Surrogate-model predictions

With ML-estimated hybrid DFT (HSE06), we obtain for an interstitial sodium atom neighboring carbon replacing oxygen in monoclinic HfO<sub>2</sub> [P2<sub>1</sub>/c, No. 14] (remark: shallow levels aren't counted) a transition level (+5/+7) above E<sub>v</sub> of 1.81 eV.
With ML-predicted hybrid DFT (HSE06), we obtain for tantalum replacing gallium neighboring carbon replacing nitrogen in Ga1 N1 (remark: shallow levels aren't counted) a donor level (0/+1) above E<sub>v</sub> of 3.15 eV.
With ML-predicted hybrid DFT (HSE06), we obtain for Cl on O's site next to interstitial N in α-Al2O3 [R-3c] (remark: shallow levels aren't counted) a donor level (0/+1) above E<sub>v</sub> of 3.01 eV.
With ML-predicted hybrid DFT (HSE06), we obtain for an interstitial nitrogen atom neighboring an interstitial fluorine atom in diamond (C) (remark: shallow levels aren't counted) a double acceptor level (-2/-1) above E<sub>v</sub> of 4.3 eV.
With surrogate hybrid DFT (HSE06), we obtain for interstitial Na next to interstitial Na in alpha-quartz SiO2 [P3221] (remark: shallow levels aren't counted) a transition level (0/+2) above E<sub>v</sub> of 5.13 eV.
Calculations on As on Mo's site next to B on Mo's site in 2H-MoS2 [P63/mmc] with ML-hybrid DFT (HSE06) (remark: shallow levels aren't counted) yield a triple acceptor level (-3/-2) above E<sub>v</sub> of 1.2 eV.
With ML-predicted hybrid DFT (HSE06), we obtain for an interstitial fluorine atom neighboring a fluorine substitutional in Si (remark: shallow levels aren't counted) a donor level (0/+1) above E<sub>v</sub> of 0.72 eV.
With surrogate hybrid DFT (HSE06), we obtain for tantalum replacing zirconium neighboring boron replacing zirconium in monoclinic ZrO<sub>2</sub> (remark: shallow levels aren't counted) a triple donor level (+2/+3) above E<sub>v</sub> of 0.3 eV.